# Neural-network predictions for materials that may not exist

crystal	space group	theory	reflectivity (550 nm) [%]
Y3Cu3Si	C2/m	ML-r2SCAN	50.3
Y3SiCl3	I4132	ML-r2SCAN+rVV10	25.1
NaAu4In2	C2/m	ML-r2SCAN	70.1
Ca6LaMgZn16	P-62m	ML-r2SCAN	71.3
Y2Co2Ru	C2/c	ML-r2SCAN	56.5
ScCoAl3	Pnma	ML-r2SCAN	48.2
GeAs8P3Au2	I-42m	ML-r2SCAN	43.7
Ba8SrZn6Pt2	C2/m	ML-r2SCAN	55.5
LaAu8Zn4	I4/mmm	ML-r2SCAN	72.0
Ga2Fe2Ge	Immm	ML-r2SCAN	51.2
YSn5Ru6	Cmmm	ML-r2SCAN	47.4
Y2Cu3	Cmmm	ML-r2SCAN	61.7
Ba2MgAu4Al3	P-4m2	ML-r2SCAN	66.2
Hf9In2Sn	Cmm2	ML-r2SCAN	53.3
Y5GaSe4	I4/m	ML-r2SCAN	33.3
Pd3Ir8	C2/m	ML-r2SCAN	77.5